Estimated by a model fitted to DFT

| Compound | Method | Remark | Work of separation [J/m²] |
|---|---|---|---|
| V$_{3}$B$_{4}$(001) with a Cu$_{3}$Sn(021) overlayer | ML-predicted r2SCAN+rVV10 | - | 3.44 |
| CoPt(100) with a Fe$_{4}$N(111) overlayer | ML-predicted r2SCAN+rVV10 | - | 4.86 |
| Ta$_{2}$B(001) with a LiTl(110) overlayer | ML-predicted r2SCAN+rVV10 | - | 2.31 |
| GaP(110) with a FePt(001) overlayer | ML-predicted r2SCAN+rVV10 | this method failed a lab check: work of separation | 3.2 |
| CaZn$_{2}$P$_{2}$(0001) with a LaH$_{2}$(111) overlayer | ML-predicted r2SCAN+rVV10 | this method failed a lab check: work of separation | 1.76 |
| AgGaTe$_{2}$(110) with a Mg$_{2}$Ge(110) overlayer | ML-predicted r2SCAN+rVV10 | - | 1.38 |
| CoGa$_{3}$(001) with a LaSe(100) overlayer | ML-predicted r2SCAN+rVV10 | - | 1.89 |
| IrO$_{2}$(101) with a Ti$_{3}$Al(10$\bar{1}$0) overlayer | ML-predicted r2SCAN+rVV10 | - | 6.26 |
| ZnPdF$_{6}$(0001) with a HfS$_{2}$(0001) overlayer | ML-predicted r2SCAN+rVV10 | - | 0.29 |
| Ge$_{4}$As$_{2}$Te$_{7}$(0001) with an Au(111) overlayer | ML-predicted r2SCAN+rVV10 | this method failed a lab check: work of separation | 0.79 |
| PdHg(110) with a Sc$_{3}$InN(100) overlayer | ML-predicted r2SCAN+rVV10 | - | 2.66 |
| GaP(111)B with a NiSi$_{2}$(111) overlayer | ML-predicted r2SCAN+rVV10 | this method failed a lab check: work of separation | 1.67 |
| SrO(100) with a Rb$_{2}$Se(110) overlayer | ML-predicted r2SCAN+rVV10 | - | 0.32 |
| RbI(110) with a CaBr$_{2}$(010) overlayer | ML-predicted r2SCAN+rVV10 | - | 0.22 |
| Ti$_{8}$C$_{5}$(01$\bar{1}$2) with a FeAl$_{3}$Si$_{2}$(001) overlayer | ML-predicted r2SCAN+rVV10 | - | 3.57 |
| ScNi$_{2}$(110) with a NbTe$_{4}$(100) overlayer | ML-predicted r2SCAN+rVV10 | - | 2.31 |
| KLaTe$_{2}$(10$\bar{1}$4) with a RhSi(100) overlayer | ML-predicted r2SCAN+rVV10 | this method failed a lab check: work of separation | 1.17 |
| ZrSiO$_{4}$(110) with a HfN(100) overlayer | ML-predicted r2SCAN+rVV10 | this method failed a lab check: work of separation | 1.35 |
| Ru(10$\bar{1}$0) with a ThNi$_{2}$(0001) overlayer | ML-predicted r2SCAN+rVV10 | - | 4.8 |
| MgTe$_{2}$(100) with an Au(110) overlayer | ML-predicted r2SCAN+rVV10 | this method failed a lab check: work of separation | 1.04 |
| FeS$_{2}$(100) with a FeF$_{2}$(110) overlayer | ML-predicted r2SCAN+rVV10 | - | 0.85 |
| MgAu(111) with a W$_{2}$C(010) overlayer | ML-predicted r2SCAN+rVV10 | - | 2.98 |
| Ta$_{4}$N$_{5}$(001) with a V$_{3}$S(110) overlayer | ML-predicted r2SCAN+rVV10 | - | 2.6 |
| Fm-3m Pb(100) on Pnma NiSi(001) | ML-predicted r2SCAN+rVV10 | - | 1.57 |
| Y(0001) in contact with baddeleyite-type ZrO$_{2}$(001) | ML-predicted r2SCAN+rVV10 | this method failed a lab check: a work of adhesion's change between two substrates | 2.4 |
| YZn(100) with an Al(110) overlayer | ML-predicted r2SCAN+rVV10 | - | 2.53 |
| PbI$_{2}$(0001) with a PtTe$_{2}$(0001) overlayer | ML-predicted r2SCAN+rVV10 | this method failed a lab check: work of separation | 0.2 |
| B$_{6}$As(10$\bar{1}$1) with an Ir$_{2}$Si(010) overlayer | ML-predicted r2SCAN+rVV10 | this method failed a lab check: work of separation | 3.73 |
| Ca(001) in contact with Ta-terminated tungsten carbide-type TaN(10$\bar{1}$2) | ML-predicted r2SCAN+rVV10 | this method has passed no lab check, and failed one on pairs that react | 2.29 |
| P4/mmm FePt(100) on R-3m RbYS2(10-14) | ML-predicted r2SCAN+rVV10 | this method failed a lab check: work of separation | 1.17 |
| ScAlO$_{3}$(100) with a RuAl(110) overlayer | ML-predicted r2SCAN+rVV10 | this method failed a lab check: work of separation | 1.67 |
| Na(100) with an YB$_{6}$(111) overlayer | ML-predicted r2SCAN+rVV10 | - | 0.78 |